About these data: all values are estimated by a machine-learned model of the named method and are neither calculated nor measured. Some random noise has been added.

For a F interstitial complexed with a Na interstitial (F(i)–Na(i)) in cubic diamond (carbon), the ML-predicted hybrid DFT (HSE06) binding energy (neutral pair from neutral constituents, energy cost of separating the pair) is 5.16 eV.
For a system consisting of Sc on the Te sublattice directly beside the Cr_Te substitutional defect in monolayer MoTe2, the ML-predicted hybrid DFT (HSE06) neutral complex binding energy is 0.9 eV.
As for a B_{i}-Co_{i} pair in C-type scandia, the binding energy (positive if they attract) (between neutral defects) with ML-predicted hybrid DFT (HSE06) comes out at 1.8 eV.
According to ML-predicted hybrid DFT (HSE06), the pairing energy (neutral pair from neutral constituents, positive means attraction) for the Se–Fe complex (Se_O–Fe_La) in A-La2O3 equals about 1.3 eV.
For C on O's site next to P on O's site in HfZrO4 (Pc, an ordered alloy), ML-predicted hybrid DFT (HSE06) gives the binding energy for neutral pair from neutral constituents (> 0 is attractive) as 2.8 eV.
Method: ML-predicted hybrid DFT (HSE06); property: pair binding energy (> 0 is attractive) for neutral defects; structure: a pair made of a Te-for-O substitution and a Se-for-O substitution in alpha-alumina (R-3c); value: 0.08 eV.
The ML-predicted hybrid DFT (HSE06) value of the pairing energy (> 0 is attractive) for neutral defects for a vacancy of Sn next to interstitial Sc in alpha-SnO (P4/nmm) is about 2.9 eV.
This section concerns F$_{\mathrm{O}}$-As$_{\mathrm{O}}$ in monoclinic ZrO$_2$ (P2$_1$/c), whose E$_{bind}$ (neutral pair from neutral constituents, > 0 is attractive) in ML-predicted hybrid DFT (HSE06) is 2.50 eV.
When S_As-Sᵢ in CuAu-I ordered In₀.₅Ga₀.₅As (No. 115, compositionally ordered alloy) is treated with ML-predicted hybrid DFT (HSE06), the E_bind (neutral defects, positive means attraction) is 0.6 eV.
Using ML-predicted hybrid DFT (HSE06), we find that the complex binding energy (positive = bound) for neutral pair from neutral constituents for an As–Ta defect pair (As<sub>O</sub>–Ta<sub>Ti</sub>) in anatase (O<sub>2</sub>Ti) is about 1.5 eV.
The entry for the complex formed by a carbon interstitial defect and a sodium interstitial defect in zinc selenide (ZnSe) records the ML-predicted hybrid DFT (HSE06) binding energy (positive if they attract) (between neutral defects) as 1.7 eV.
The ML-predicted hybrid DFT (HSE06) data give the pair stabilization energy (energy saved by combining two neutral defects into a neutral complex) for substitutional Re on the W site directly beside an extra N atom on the monolayer in monolayer WS2 as about 0.09 eV.
The binding energy of the complex for neutral pair from neutral constituents (positive if bound) for a nearest-neighbor C<sub>i</sub>–Ru<sub>Zn</sub> pair in wurtzite ZnO (P6<sub>3</sub>mc, No. 186), according to ML-predicted hybrid DFT (HSE06), is about 3.4 eV.
What does ML-predicted hybrid DFT (HSE06) give for the pairing energy for neutral pair from neutral constituents (isolated defects minus complex) of Re on In's site next to interstitial O in InGaZnO4 (P2/m, an ordered alloy)? 1.29 eV.
The ML-predicted hybrid DFT (HSE06) prediction for the binding energy (positive if they attract) (between neutral defects) of a vacancy of N next to interstitial Mo in wurtzite AlN (P63mc) is about 3.8 eV.
Within the ML-predicted hybrid DFT (HSE06) approximation, the neutral-pair binding energy (positive when the pair is more stable than its separate neutral parts) for an extra Ti atom on the monolayer and Br occupying one S site in adjacent positions in the monolayer WS2 lattice takes the value about 3.23 eV.
Q: What is the ML-predicted hybrid DFT (HSE06) pair binding energy (positive = bound) for neutral pair from neutral constituents for a nearest-neighbor P_O–W_i pair in beta-gallium sesquioxide (C2/m, no. 12)? A: 2.5 eV.
